Neural-network predictions for real and hypothetical materials (not calculations).

We ran ML-r²SCAN on BaNaTiS3 in #71 and found that its cohesive energy Ec including the spin-orbit interaction is 4.55 eV atom⁻¹.
We ran ML-r²SCAN on TiGaIn in #194 and found that its cohesive energy Ec including the spin-orbit interaction is 3.47 eV atom⁻¹.
When YPtGe3 in #107 is calculated with ML-r²SCAN, the cohesive energy Ec including the spin-orbit interaction is 4.72 eV atom⁻¹.
We ran ML-r²SCAN on PrTi4MnGe7Rh6 in #140 and found that its cohesive energy Ec including the spin-orbit interaction is 5.19 eV atom⁻¹.
When Y3Mg14Nb6Ga9 in #74 is calculated with ML-r²SCAN, the cohesive energy Ec including the spin-orbit interaction is 3.30 eV atom⁻¹.
We ran ML-r²SCAN on Rh2Ru3Li2 in #160 and found that its cohesive energy Ec including the spin-orbit interaction is 4.68 eV atom⁻¹.
When RbCuS2 in #122 is calculated with ML-r²SCAN, the cohesive energy Ec including the spin-orbit interaction is 3.26 eV atom⁻¹.
When Zr18Sc4Al3GaS9 in #123 is calculated with ML-r²SCAN, the cohesive energy Ec including the spin-orbit interaction is 5.64 eV atom⁻¹.
We ran ML-r²SCAN+rVV10 on Ca2ScP5 in I4/mmm and found that its cohesive energy Ec including the spin-orbit interaction is 4.24 eV atom⁻¹.
When CuHg(PtO3)2 in #11 is calculated with ML-r²SCAN, the cohesive energy Ec including the spin-orbit interaction is 3.83 eV atom⁻¹.
We ran ML-r²SCAN on MgGeIrSi in F-43m and found that its cohesive energy Ec including the spin-orbit interaction is 4.43 eV atom⁻¹.
We ran ML-r²SCAN on Zr4SnGeC2 in #187 and found that its cohesive energy Ec including the spin-orbit interaction is 6.46 eV atom⁻¹.
When ErNi2Sn in #225 is calculated with ML-r²SCAN, the cohesive energy Ec including the spin-orbit interaction is 4.55 eV atom⁻¹.
We ran ML-r²SCAN on CaLaMg4Ir2 in #38 and found that its cohesive energy Ec including the spin-orbit interaction is 3.62 eV atom⁻¹.
We ran ML-r²SCAN+rVV10 on Sb2AsTe in #8 and found that its cohesive energy Ec including the spin-orbit interaction is 2.64 eV atom⁻¹.
When Ti5Ru4Au in P4/mmm is calculated with ML-r²SCAN, the cohesive energy Ec including the spin-orbit interaction is 5.86 eV atom⁻¹.